Predictions of a model fitted to DFT for possibly hypothetical materials (not simulated directly)

[ML-HSE06] CuInP4Si2 (No. 22), Eu-on-Si substitution (remark: further charges may be stable): transition level above valence band (0/-1) = 0.43 eV
[ML-r²SCAN with HSE06 band edges] Ca4YO(BO3)3 (Cm), O vacancy (remark: further charges may be stable): transition level above valence band (0/-1) = 5.74 eV
[ML-r²SCAN with HSE06 band edges] AlGa3P4 (No. 215), Sn-on-P substitution (remark: further charges may be stable): transition level above valence band (0/-1) = 0.82 eV
[ML-r²SCAN with HSE06 band edges] Mg2N3Sb (No. 36), Te-on-Sb substitution (remark: further charges may be stable): transition level above valence band (0/-1) = 2.78 eV
[ML-r²SCAN+rVV10 with HSE06 band edges] HfS3 (No. 63), N-on-S substitution (remark: further charges may be stable): transition level above valence band (0/-1) = 1.04 eV
[ML-HSE06] Sr2In2O5 (C2/m), Si on Sr's site (remark: further charges may be stable): transition level above valence band (0/-1) = 3.28 eV
[ML-r²SCAN with HSE06 band edges] P14SnZn (No. 62), Si-on-P substitution (remark: further charges may be stable): transition level above valence band (0/-1) = 0.61 eV
[ML-r²SCAN+rVV10 with HSE06 band edges] BaS3 (No. 113), N-on-S substitution (remark: further charges may be stable): transition level above valence band (0/-1) = 1.75 eV
[ML-r²SCAN with HSE06 band edges] Hf2N2S (P-3m1), interstitial N (remark: further charges may be stable): transition level above valence band (0/-1) = 0.43 eV
[ML-r²SCAN with HSE06 band edges] MgIn2SiN4 (I-42m), Y on Si's site (remark: further charges may be stable): transition level above valence band (0/-1) = 0.82 eV
[ML-r²SCAN with HSE06 band edges] alpha-AlCl4Cu, Na-on-Cu substitution (remark: further charges may be stable): transition level above valence band (0/-1) = 4.18 eV
[ML-HSE06] chalcopyrite AgGaTe2, Te-on-Ga antisite defect (remark: further charges may be stable): transition level above valence band (0/-1) = 0.65 eV
[ML-DD-RSH-CAM] MgO4P2 (No. 14), P-on-Mg antisite defect (remark: further charges may be stable): transition level above valence band (0/-1) = 4.94 eV
[ML-DD-RSH-CAM] F12In2Sr3 (No. 58), interstitial In (remark: further charges may be stable): transition level above valence band (0/-1) = 9.14 eV
[ML-r²SCAN+rVV10 with HSE06 band edges] InTe (No. 166), Se-on-Te substitution (remark: further charges may be stable): transition level above valence band (0/-1) = 1.12 eV
[ML-r²SCAN+rVV10 with HSE06 band edges] AgScSrTe3 (No. 11), Sr monovacancy (remark: further charges may be stable): transition level above valence band (0/-1) = 0.00 eV